Surrogate-model predictions

ML-estimated HSE06 gives interstitial Mn beside a F interstitial in monoclinic HfO2 a stabilization energy of the pair in F_i(-1) + Mn_i(0) → F_i–Mn_i(-1) of 0.29 eV. estimated HSE06 gives the C vacancy paired with the Ni_C substitutional defect at nearest-neighbour distance in 4H-SiC (space group P63mc) a binding energy of the neutral pair of 2.75 eV. ML-HSE06 gives the Si_Al substitutional defect and an interstitial Cr atom on neighbouring sites in α-Al2O3 a binding energy (positive if they attract) (Si_Al(+1) + Cr_i(+3) → Si_Al–Cr_i(+4)) of -1.14 eV. ML-predicted HSE06 gives C on Ga's site next to interstitial Li in wurtzite GaN a E_B (neutral) of 0.95 eV.